* VAsO5 [C2]: ML-r2SCAN+rVV10 volume 13 Å³/atom
* Ti10Cd7N6 [P2/m]: ML-DFT-r2SCAN volume 14 Å³/atom
* YZr3Ge2 [Fd-3m]: ML-DFT-r2SCAN volume 22 Å³/atom
* Sc4Zn4Ir4Ru3W [P-1]: ML-DFT-r2SCAN volume 15 Å³/atom
* Co7SnSi16 [Fm-3m]: ML-DFT-r2SCAN volume 13 Å³/atom
* Pd5Ir [Cmmm]: ML-DFT-r2SCAN volume 15 Å³/atom
* KSrAlGeF10 [P-1]: ML-DFT-PBEsol volume 13 Å³/atom
* LiBe2NbO4 [P63/mmc]: ML-r2SCAN+rVV10 volume 8.1 Å³/atom
* Li3(TeO3)(OF) [P21/m]: ML-r2SCAN+rVV10 volume 11 Å³/atom
* CaMgZnAs2 [P3m1]: ML-DFT-r2SCAN volume 22 Å³/atom
* CaY7Sb2 [I4/mmm]: ML-DFT-r2SCAN volume 31 Å³/atom
* ScAlTeS2 [P-3m1]: ML-HSE06+D3 volume 24 Å³/atom
* Sr4Sb2Se [Cmcm]: ML-DFT-r2SCAN volume 38 Å³/atom
* LaScPd4Al2 [P-6m2]: ML-DFT-r2SCAN volume 19 Å³/atom
* Rh2Co [Fd-3m]: ML-DFT-r2SCAN volume 13 Å³/atom
* Zr2HfO6 [P42/mnm]: ML-DFT-r2SCAN volume 13 Å³/atom
* LaTaTe2 [Pbcm]: ML-r2SCAN+rVV10 volume 27 Å³/atom
* PrOTe2 [Pbcm]: ML-r2SCAN+rVV10 volume 26 Å³/atom
* Mg2PLaO6 [Pnma]: ML-DFT-r2SCAN volume 11 Å³/atom
* Ba2Sr3Al4 [C2/m]: ML-DFT-r2SCAN volume 38 Å³/atom
* FeAl2Ge [Amm2]: ML-DFT-r2SCAN volume 15 Å³/atom
* AlYCl3 [R-3]: ML-DFT-PBEsol volume 29 Å³/atom
* Hf3Ga3CoNi12Rh5 [P4/mmm]: ML-DFT-r2SCAN volume 13 Å³/atom
* VOsB [P63/mmc]: ML-DFT-r2SCAN volume 11 Å³/atom